crystalline ScYN2/amorphous ZrO2 interface, interfacial oxygen 4.5 nm⁻² / ML-r²SCAN (remark: a learned potential made the glass; this method failed a lab check) / effective work function 3.74 eV
BeTi/amorphous HfO2 interface / ML-r²SCAN (remark: a learned potential made the glass; this method failed a lab check) / effective work function 3.58 eV
Ru3Mo on amorphous HfO2 / ML-r²SCAN (remark: a learned potential made the glass; this method failed a lab check) / effective work function 4.25 eV
Ba3Ca on amorphous HfSiO4 with 2 O/nm² between them / ML-r²SCAN (remark: a learned potential made the glass; this method failed a lab check) / effective work function 3.62 eV